| formula | functional | remark | predicted optical gap E_opt from Tauc extrapolation [eV] |
|---|---|---|---|
| barium-germanium-arsenic glass (36 at.% Ba, 35 at.% Ge and 29 at.% As) | ML-r2SCAN with HSE06's shift | a learned potential made the glass; this method failed a lab check | 1.48 |